Properties predicted by machine learning for possibly hypothetical materials.

Formula	Space group	Case	Theory	Remark	Result
La3Zn3Ag3Sb2P4	P2	-	ML-r²SCAN+rVV10	-	effective mass of holes 0.3 m0
Cu2MnTeO6	R3	-	ML-HSE06	-	estimated E_g 1.1 eV
tetragonal BiCCa2La	P4/mmm	(102) surface plane	ML-PBEsol	-	surface energy γ 0.8 J/m2
I41/amd LuPO4(100) on top of Fm-3m LiI(100)	-	-	ML-r²SCAN+rVV10	this method failed a lab check	W_sep 0.6 J/m2